SnC2S6 (space group C2/c) by ML-r2SCAN shifted to the HSE06 gap -> birefringence at 589 nm 0.67